Estimates from a network trained on simulations for known or invented materials (not simulated directly)

Calculations on I4/mmm TiAl3(001) on P42/mnm MgF2(110) with ML-r²SCAN+rVV10 with HSE06 band edges (remark: this method failed a lab check) yield an electron injection barrier of 2.31 eV.